Estimated by a model fitted to DFT

{"compound": "zinc-blende ZnSe", "system": "In_Zn substitutional defect with the Re_Zn substitutional defect as its nearest neighbour", "method": "ML-HSE06", "defect-pair binding energy for In_Zn(+1) + Re_Zn(-1) → In_Zn–Re_Zn(0) [eV]": 0.45}
{"compound": "4H-SiC", "system": "nearest-neighbor pair of Sb replacing a C atom and a Ga atom occupying a Si site", "method": "estimated HSE06", "energy lowering upon pairing, Ga_Si(0) + Sb_C(+2) → Ga_Si–Sb_C(+2) [eV]": 1.16}
{"compound": "Hf0.5Zr0.5O2 in hafnia's polar orthorhombic form, with Hf and Zr in alternate (001) planes", "system": "Lu_Hf-Fe_i pair", "method": "estimated HSE06", "binding energy evaluated at the host's own trapped hole's level [eV]": 0.54}
{"compound": "wurtzite AlN", "system": "Mo substituting for Al paired with a Mo atom occupying an Al site", "method": "ML-predicted HSE06", "neutral complex dissociation energy [eV]": 0.83}
{"compound": "zinc-blende GaSb", "space_group": "F-43m", "system": "Ta on Ga's site next to interstitial H", "method": "ML-estimated HSE06", "binding energy with pair and constituents neutral [eV]": 0.28}
{"compound": "baddeleyite (ZrO2)", "system": "first-neighbour pair formed by substitutional In on the Zr site and Y substituting for Zr", "method": "ML-HSE06", "binding energy (positive if they attract) (between neutral defects) [eV]": 1.16}
{"compound": "beta-Ga2O3", "system": "first-neighbour pair formed by F occupying one O site and Mo at a site normally held by Ga", "method": "estimated HSE06", "binding energy for all-neutral constituents [eV]": 0.07}
{"compound": "monoclinic HfO2", "system": "single H interstitial with P at a site normally held by O as its nearest neighbour", "method": "ML-predicted HSE06", "E_B (neutral) [eV]": 4.22}
{"compound": "zinc-blende SiGe", "space_group": "F-43m", "system": "C_Si-I_Si complex, an ordered alloy", "method": "surrogate HSE06", "pair binding energy at total charge -1 [eV]": 0.35}
{"compound": "zinc-blende ZnTe", "system": "Re on the Zn sublattice paired with Y occupying one Zn site at nearest-neighbour distance", "method": "ML-estimated HSE06", "binding energy associated with Re_Zn(+1) + Y_Zn(+1) → Re_Zn–Y_Zn(+2) [eV]": -0.11}
{"compound": "litharge-type SnO", "system": "Cl_O substitution paired with titanium at a tin site", "method": "ML-predicted HSE06", "binding energy of the +1 complex [eV]": 0.08}
{"compound": "B3 AlAs", "system": "extra, interstitial C atom paired with an extra, interstitial Cr atom", "method": "estimated HSE06", "pair binding energy for a Fermi level at mid-gap [eV]": 1.4}
{"compound": "germanium", "system": "Ag on Ge's site next to Zn on Ge's site", "method": "surrogate HSE06", "binding energy associated with Ag_Ge(0) + Zn_Ge(-2) + h⁺ → Ag_Ge–Zn_Ge(-1) [eV]": 0.91}
{"compound": "α-Al2O3", "system": "Co interstitial immediately neighbouring Ta occupying one Al site", "method": "ML-estimated HSE06", "fixed-charge binding energy (q = +4) [eV]": -1.55}
{"compound": "bulk 2H-WSe2", "system": "one P atom in place of a host W atom next to a single Sn atom replacing W", "method": "ML-estimated HSE06", "binding energy when E_F lies at mid-gap [eV]": 0.01}
{"compound": "β-Si3N4", "system": "In_Si-Se_N complex", "method": "ML-estimated HSE06", "binding energy of the -2 complex [eV]": -0.28}
{"compound": "α-quartz SiO2", "system": "F on the O sublattice in the first coordination shell of an extra Li atom between lattice sites", "method": "ML-estimated HSE06", "neutral binding energy [eV]": 4.28}
{"compound": "ceria (CeO2)", "system": "Fe-on-Ce substitution adjacent to one Sc atom in place of a host Ce atom", "method": "surrogate HSE06", "binding energy when E_F lies at mid-gap [eV]": 0.19}
{"compound": "bixbyite In2O3", "space_group": "Ia-3", "system": "potassium interstitial beside nitrogen in place of one oxygen atom", "method": "ML-HSE06", "binding energy of the complex formed via N_O(+3) + K_i(+1) → N_O–K_i(+4) [eV]": -1.02}
{"compound": "bulk 2H-MoS2", "system": "nearest-neighbour configuration of substitutional Si on the Mo site and substitutional Be on the Mo site", "method": "surrogate HSE06", "binding energy when E_F lies at the valence band's top [eV]": 0.84}
{"compound": "zinc-blende CdTe", "system": "complex of C replacing a Te atom and a Fe atom at an interstitial site", "method": "ML-estimated HSE06", "energy lowering upon pairing, C_Te(0) + Fe_i(+2) → C_Te–Fe_i(+2) [eV]": 0.99}
{"compound": "zinc-blende InP", "system": "Sn on In's site next to W on In's site", "method": "ML-HSE06", "binding energy associated with Sn_In(+1) + W_In(+1) → Sn_In–W_In(+2) [eV]": -0.2}
{"compound": "bixbyite Y2O3", "system": "complex of a Fe_Y substitution and Li on the Y site", "method": "estimated HSE06", "binding energy of the complex formed via Fe_Y(0) + Li_Y(0) → Fe_Y–Li_Y(0) [eV]": 0.93}
{"compound": "zincblende GaAs", "system": "complex of oxygen replacing arsenic and vanadium at an interstitial site", "method": "estimated HSE06", "binding energy (positive if they attract) (Fermi level at mid-gap) [eV]": 0.68}